monoclinic Cu2CrSe3 (space group #11) by ML-r2SCAN+rVV10 => largest spin moment within a sphere 2.77 μB
tetragonal NiAs2Ir2Ru (space group #123) by ML-r²SCAN => largest spin moment within a sphere 0.51 μB
tetragonal AlFeGa2 (space group #123) by ML-r²SCAN => largest spin moment within a sphere 1.67 μB
triclinic GaCu19SnGeAs7 (space group #1) by ML-r²SCAN => largest spin moment within a sphere 0.38 μB